- a-SiO$_{2}$/a-HfO$_{2}$ (oxide layer: 50% Pa + 50% In, 3.6×10¹⁴ cations/cm²): ML-DFT (r2SCAN) (remark: a learned potential made the glass; this method failed a lab check; the HfO2 is largely crystalline) threshold shift -0.133 V
- Ag$_{2}$Sb (P$\bar{3}$m1, No. 164): ML-DFT (PBEsol) bulk modulus 85 GPa
- Ca$_{2}$CrO$_{3}$(PO$_{4}$) (P$\bar{1}$, No. 2): ML-hybrid DFT (HSE06) electronic permittivity 3.14
- Nd$_{5}$HfSi$_{8}$N$_{17}$ (Cmce, No. 64), (001) facet, from the bulk band edges: ML-hybrid DFT (HSE06) (remark: 4f levels left out) ionization potential 5.62 eV
- Ca3BiN (Pm-3m), S on N's site, in the growth that favours it most: ML-r2SCAN with HSE06 band edges (remark: further charges may be stable) formation energy with Fermi level in mid gap 0.51 eV
- Ge$_{2}$TeS (Pmc2$_{1}$, No. 26), (210) facet: ML-r2SCAN+rVV10 surface energy 0.30 J/m²
- junction between β-AlIn$_{0.25}$Ga$_{0.75}$O$_{3}$ and β-AlIn$_{0.5}$Ga$_{0.5}$O$_{3}$, (001) orientation, at the in-plane lattice constant of β-Ga$_{2}$O$_{3}$: an ML model of a dielectric-dependent hybrid+SOC (remark: this method failed a lab check) electron barrier from the first layer into the second -0.40 eV
- YTOS (I4/mmm, No. 139): ML-hybrid DFT (HSE06) energy of formation -3.08 eV per atom
- MnGe$_{6}$Bi$_{10}$S$_{22}$ (C2/m, No. 12), (201) facet: ML-r2SCAN+rVV10 surface energy 0.42 J/m²
- rhombohedral LiTaO$_{3}$(11$\bar{2}$0) covered by trigonal Sc$_{2}$C(0001): ML-r2SCAN+rVV10 with HSE06 band edges (remark: this method failed a lab check) electron barrier 0.47 eV
- gold (Fm$\bar{3}$m, No. 225), La in dilute solid solution: ML-DFT (r2SCAN) heat of solution from its element -2.16 eV
- Ag2HgF5 (C2/c): ML-DFT (r2SCAN) (remark: without LO-TO splitting) top optical phonon 437 cm⁻¹
- SrSi2B2O8 (Pnma), (001) surface: ML-DFT (r2SCAN) ionization potential 6.98 eV
- Pt$_{5}$Hf$_{4}$GeS$_{20}$ (C2/m, No. 12): ML-r2SCAN+rVV10 predicted band gap 1.13 eV
- Ti$_{2}$In$_{5}$ contact on AlSb(001): ML-DFT (r2SCAN) interface energy 0.77 J/m²
- Li$_{3}$YbAs$_{2}$ (P$\bar{3}$m1, No. 164), pair of Li_Yb and Yb_Li antisite defects, charge: 0: ML-DFT (r2SCAN) energy to exchange two nearby atoms 1.34 eV
- Hg$_{2}$BeF$_{6}$ (P$\bar{3}$1m, No. 162): ML-hybrid DFT (HSE06) predicted band gap 3.40 eV
- LaGaBiSb (C2221): ML-r2SCAN+rVV10 plasma frequency 3.01 eV
- MgZrGaAl (Pmmm, No. 47), (101) facet: ML-RPBE adsorption energy of OH by RPBE -1.40 eV
- Y$_{8}$MnFe$_{4}$Sc$_{3}$O$_{24}$ (Cc, No. 9), (201) facet, from the bulk band edges: ML-hybrid DFT (HSE06) ionization potential 5.92 eV
- ZnGaSbS (Pbcn, No. 60): ML-r2SCAN+rVV10 predicted band gap 0.83 eV
- Au$_{6}$Rh$_{5}$ (P$\bar{3}$1m, No. 162): ML-DFT (r2SCAN) shear modulus 47.2 GPa
- β-Al1.25Ga0.75O3/β-Al0.25In0.25Ga1.5O3 on β-Al1.5Ga0.5O3(001): an ML model of a dielectric-dependent hybrid+SOC (remark: this method failed a lab check) electron barrier from the first layer into the second -1.30 eV
- Sr$_{2}$Ca$_{4}$Y$_{3}$Zn$_{12}$Ni$_{6}$Rh$_{3}$ (C2/m, No. 12): ML-DFT (r2SCAN) resistivity at 300 K 41.3 μΩ cm